Calculated results with some random noise added

Within approximate DFT-HSE06, Si on Zr's site next to Y on Zr's site in monoclinic ZrO2 in P21/c (remark: the host may rearrange around Si_Zr–Y_Zr(+1)) is found to have a transition level above valence band (+1/0) of 0.44 eV.
Si_N-O_N in β-Si₃N₄ was studied in approximate DFT-HSE06 (remark: some electrons of O_N–Si_N(-4) may be the host's own; O_N–Si_N(-4) may not be converged), where its transition level above valence band (-2/-4) equals 5.32 eV.
Sc_Hf-F_O in monoclinic ZrHfO₄ in Pc (ordered alloy structure) was studied in approximate DFT-HSE06, where its transition level above valence band (-1/-2) equals 5.92 eV.
Within approximate DFT-HSE06, Mg on Sn's site in rutile SnO2 in P42/mnm is found to have a transition level above valence band (0/-1) of 0.51 eV.
Within approximate DFT-HSE06, Zr_Y-Si_Y in cubic Y₂O₃ in Ia3̄ is found to have a transition level above valence band (+2/0) of 4.6 eV.
Hᵢ-V_P in GaP was studied in approximate DFT-HSE06 (remark: v_P–H_i can rearrange into a lower defect), where its transition level above valence band (+2/0) equals 0.49 eV.
Hᵢ-Ti_Mg in MgO was studied in approximate DFT-HSE06, where its transition level above valence band (+3/+2) equals 2.8 eV.
Within approximate DFT-HSE06, Nᵢ in GaN is found to have a transition level above valence band (+2/+1) of 0.32 eV.
V_O-Li_Be in bromellite (BeO) was studied in approximate DFT-HSE06, where its transition level above valence band (+1/0) equals 4.91 eV.
Within approximate DFT-HSE06, O_N-Al_B in hexagonal BN is found to have a transition level above valence band (0/-1) of 4.27 eV.
Within approximate DFT-HSE06, Sr_La-Hf_La in A-La₂O₃ is found to have a transition level above valence band (+1/0) of 0.84 eV.
Within approximate DFT-HSE06, V_In-Mg_Zn in monoclinic ZnGaInO₄ in P2/m (ordered alloy structure) (remark: the host may rearrange around Mg_Zn–v_In(0); Mg_Zn–v_In(-2) can rearrange into a lower defect; Mg_Zn–v_In can rearrange into a lower defect) is found to have a transition level above valence band (0/-2) of 0.71 eV.
Within approximate DFT-HSE06, Fᵢ-Fᵢ in cubic CaF₂ is found to have a transition level above valence band (-1/-2) of 2.51 eV.
V_N-Mg_Al in AlN was studied in approximate DFT-HSE06, where its transition level above valence band (0/-1) equals 4.5 eV.
Fᵢ-Cᵢ in Si was studied in approximate DFT-HSE06, where its transition level above valence band (0/-1) equals 1.13 eV.
Within approximate DFT-HSE06, V_O-N_O in zircon-type ZrSiO₄ (remark: N_O–v_O(+1) has rearranged away from the named sites) is found to have a transition level above valence band (+2/+1) of 1.76 eV.
Within approximate DFT-HSE06, Ga on Al's site next to Hf on Al's site in theta-Al2O3 in C2/m is found to have a transition level above valence band (+1/-1) of 5.62 eV.
Fᵢ-In_Ge in Ge was studied in approximate DFT-HSE06, where its transition level above valence band (0/-2) equals 0.56 eV.
Within approximate DFT-HSE06, a vacancy of O next to interstitial H in HfO2 in Pca21 (remark: the atom fills the vacancy) is found to have a transition level above valence band (+3/+1) of 2.64 eV.
Within approximate DFT-HSE06, Zn_Ga-N_O in β-Ga₂O₃ in C2/m (remark: N_O–Zn_Ga(+6) is lower with its parts further apart; N_O–Zn_Ga(+6) may not be converged; the host may rearrange around N_O–Zn_Ga(+4)) is found to have a transition level above valence band (+6/+4) of 0.64 eV.
Within approximate DFT-HSE06, Ta_W-C_S in 2H-WS₂ in P6₃/mmc is found to have a transition level above valence band (-1/-2) of 1.12 eV.
V_As in AlAs was studied in approximate DFT-HSE06, where its transition level above valence band (+1/-1) equals 1.87 eV.
Hᵢ-N_O in tetragonal HfSiO₄ in I4₁/amd was studied in approximate DFT-HSE06 (remark: N_O–H_i(-2) is lower with its parts further apart), where its transition level above valence band (0/-2) equals 5.91 eV.
N_O-Hf_Ge in quartz-type GeO₂ was studied in approximate DFT-HSE06 (remark: the host may rearrange around Hf_Ge–N_O(+2)), where its transition level above valence band (+2/+1) equals 1.39 eV.
C on Si's site next to C on Si's site in α-quartz SiO2 in P3221 was studied in approximate DFT-HSE06 (remark: the host may rearrange around C_Si–C_Si(-1); the host may rearrange around C_Si–C_Si(-2); some electrons of C_Si–C_Si(-2) may be the host's own), where its transition level above valence band (-1/-2) equals 7.31 eV.
N_O in bixbyite In₂O₃ was studied in approximate DFT-HSE06, where its transition level above valence band (+3/+2) equals 0.91 eV.
Oᵢ-C_Si in 4H-SiC in P6₃mc was studied in approximate DFT-HSE06 (remark: C_Si–O_i(+1) can rearrange into a lower defect; C_Si–O_i can rearrange into a lower defect), where its transition level above valence band (+1/0) equals 1.08 eV.
Within approximate DFT-HSE06, C on P's site next to P on In's site in zinc-blende InP in F-43m is found to have a transition level above valence band (0/-1) of 1.32 eV.
Within approximate DFT-HSE06, Ta on Mo's site next to a vacancy of Mo in 2H-MoS2 in P63/mmc is found to have a transition level above valence band (0/-1) of 0.08 eV.
Within approximate DFT-HSE06, Cu_Ga-C_As in GaAs is found to have a transition level above valence band (-2/-3) of 0.57 eV.
B on Si's site next to C on N's site in Si2N2O in Cmc21 was studied in approximate DFT-HSE06 (remark: B_Si–C_N can rearrange into a lower defect), where its transition level above valence band (0/-1) equals 1.06 eV.
V_Sc-Si_Sc in cubic Sc₂O₃ was studied in approximate DFT-HSE06 (remark: the host may rearrange around Si_Sc–v_Sc(+2); the host may rearrange around Si_Sc–v_Sc(+1)), where its transition level above valence band (+2/+1) equals 1.22 eV.